Surrogate-model predictions

Pm-3m CoAl(110) on F-43m ZnS(110) by ML-estimated r²SCAN+rVV10 (remark: this method failed a lab check: work of separation) -> work of separation 1.31 J/m^2
lithium(110)/LaOS(201) interface by ML-estimated r²SCAN+rVV10 (remark: this method failed a lab check: work of separation) -> work of separation 2.09 J/m^2
Ni3Sn4(20-1)/LaMg3(100) interface by ML-estimated r²SCAN+rVV10 -> work of separation 2.4 J/m^2
vanadium nitride (100)/Zr3Te(100) interface by ML-estimated r²SCAN+rVV10 -> work of separation 2.25 J/m^2